Estimates for ideal, clean interfaces

Crystal; Theory; Remark; Work of separation [J/m²]
CaS(100)/LaCrO3(100) interface; surrogate r2SCAN+rVV10; -; 0.94
Cu(110)/Na(100) interface; surrogate r2SCAN+rVV10; -; 1.26
film of Ni(111) on ZnO(10−10); surrogate r2SCAN+rVV10; this method failed a lab check: a work of adhesion's change between two substrates; 1.97
Cmcm Pd3S(110) on Fm-3m Pd(111); surrogate r2SCAN+rVV10; -; 2.83
Cd(10-11)/NiSb(10-11) interface; surrogate r2SCAN+rVV10; -; 1.96
InSe(0001) (P63/mmc)/CaSb2O6(10-11) interface; surrogate r2SCAN+rVV10; -; 0.29
NiSi2(111)/NdTe(100) interface; surrogate r2SCAN+rVV10; -; 1.56
LaTe(100)/ScNiBi(110) interface; surrogate r2SCAN+rVV10; this method failed a lab check: work of separation; 1.15
P6/mmm TaB2(0001) on P-4m2 InGaAs2(100) [zincblende (110)]; surrogate r2SCAN+rVV10; this method failed a lab check: work of separation; 2.78
TiGa3(101)/W5Si3(100) interface; surrogate r2SCAN+rVV10; -; 2.89
PdGe(101)/Ni3Ge(100) interface; surrogate r2SCAN+rVV10; -; 4.28
film of Co(0001) on HfSi2(101); surrogate r2SCAN+rVV10; this method has passed no lab check, and failed one on pairs that react; 3.82
Ti(10-10)/Cr3C2(001) interface; surrogate r2SCAN+rVV10; -; 4.9
film of Ir(111) on MgF2(110); surrogate r2SCAN+rVV10; this method failed a lab check: a work of adhesion's change between two substrates; 0.59
TaB(010)/Tm(0001) interface; surrogate r2SCAN+rVV10; -; 4.18
Fm-3m YP(100) on Fm-3m SrF2(110); surrogate r2SCAN+rVV10; this method failed a lab check: work of separation; 0.91
Hf2Si(101)/Cu2HgSiSe4(010) interface; surrogate r2SCAN+rVV10; this method failed a lab check: work of separation; 2.41
Fm-3m Pt(100) on Pnma Sr3GeO(010); surrogate r2SCAN+rVV10; this method failed a lab check: work of separation; 2.35
HfIr3(111)/hexagonal Co(0001) interface; surrogate r2SCAN+rVV10; -; 4.5
MnAs(10-10)/Li(100) interface; surrogate r2SCAN+rVV10; -; 1.97
Ti5Se4(100)/AlF3(01-12) interface; surrogate r2SCAN+rVV10; this method failed a lab check: work of separation; 0.57
Ca(111) on MgCO3(10−14) (calcite structure); surrogate r2SCAN+rVV10; this method failed a lab check: a work of adhesion's change between two substrates; 0.59
I4/mmm La2BiO2(101) on Pnma TiB(101); surrogate r2SCAN+rVV10; -; 2.58
Fm-3m Co2MnGa(110) on I-43d Y2C3(110); surrogate r2SCAN+rVV10; -; 2.74